Surrogate-model predictions

formula; space group; system; functional; result
alpha-Al2O3; -; Mg on Al's site next to Mg on Al's site; ML-HSE06; complex binding energy with E_F at mid-gap -0.51 eV
4H-SiC; -; Pd occupying one Si site in the first coordination shell of Ti occupying one Si site; estimated HSE06; neutral complex dissociation energy 0.14 eV
wurtzite GaN; -; nearest-neighbor pair of an Y atom occupying a Ga site and Mn on the Ga site; estimated HSE06; energy gain upon Mn_Ga(+1) + Y_Ga(0) → Mn_Ga–Y_Ga(+1) 0.26 eV
3C-GaP; -; F_P-Ni_i pair; ML-predicted HSE06; binding energy (positive if they attract) (F_P(-2) + Ni_i(0) → F_P–Ni_i(-2)) 0.97 eV
monoclinic HfO2; -; nearest-neighbour pair of P on the Hf sublattice and S on the O sublattice; ML-estimated HSE06; binding energy with the Fermi level at mid-gap 1.78 eV
β-Ga2O3; -; Fe at a site normally held by Ga in the first coordination shell of Al at a site normally held by Ga; surrogate HSE06; binding energy of the 0 complex 0 eV
C; Fd-3m; F on C's site next to Ge on C's site; ML-HSE06; charge-conserving binding energy for F_C(+1) + Ge_C(0) → F_C–Ge_C(+1) 2.31 eV
crystalline InGaZnO4, with Ga and Zn ordered in rows; -; Ca on In's site next to Zn on Ga's site; ML-estimated HSE06; binding energy (positive if they attract) (Fermi level at mid-gap) -0.39 eV